Estimates for ideal, clean interfaces

Formula & Functional & Remark & Work of separation [J/m^2] \\
\hline
monoclinic molybdenum dioxide (010) on triclinic CaGe$_2$O$_5$(010) & ML-predicted r2SCAN+rVV10 & this method failed a lab check: work of separation & 1.3 \\
P-3m1 SrMg2Sb2(0001) on F-43m GaAs(110) & ML-predicted r2SCAN+rVV10 & - & 0.7 \\
Hf-terminated hafnium diboride (0001)–lithium(110) interface & ML-predicted r2SCAN+rVV10 & this method has passed no lab check, and failed one on pairs that react & 2.2 \\
rhombohedral PdCoO$_2$(0001) on cubic gallium antimonide (110) & ML-predicted r2SCAN+rVV10 & this method failed a lab check: work of separation & 3.1 \\